All results below come from a machine-learned surrogate that estimates what the named method would give; none is a calculation or measurement. Some random noise has been added.

Evaluating the dopant segregation energy for a single W interstitial at the junction of Al (fcc) and Si(111) (remark: an idealized interface) with estimated r2SCAN gives -2.57 eV.
Within estimated HSE06, the total complex binding energy (summed formation energies of the neutral constituents minus that of the neutral cluster) for the vacancy-centred Ga3V cluster in germanium comes to about 1.73 eV.
When Ag(111) on IrO2(100) (rutile structure) with F at a dose of 1.3e15 cm^-2 trapped beneath the film (remark: not checked against measurements) is treated with estimated r2SCAN, the relaxed separation energy per unit area is about 1.6 J/m2.
Estimated HSE06 puts the defect binding energy (pair and separate parts all uncharged, positive means bound) for the nearest-neighbour configuration of one Br atom in place of a host Ge atom and one Zr atom in place of a host Ge atom in germanium at 2.75 eV.
As for the Sc(0001)/bixbyite-type In2O3(110) interface after the addition of 4.8 atoms of C per square nanometre (remark: this method failed a lab check: a work of adhesion's change between two substrates), the relaxed work of separation (impurity left on the energetically preferred surface) with estimated r2SCAN+rVV10 comes out at about 5.7 J/m2.
Method: estimated r2SCAN+rVV10; property: work of separation (relaxed separated slabs minus the joined interface, per unit area, with the impurity on its preferred side); structure: Ni(001) deposited over 3/4 ML of H on ZrO2(100) (polar orthorhombic hafnia structure) (remark: this method failed a lab check: a work of adhesion's change between two substrates); value: 0.7 J/m2.
We report the estimated HSE06 defect-pair binding energy (all species neutral, positive for attraction) for a pair of adjacent defects in silicon comprising Li at an interstitial site and one Zr atom in an interstitial position as 0.8 eV.
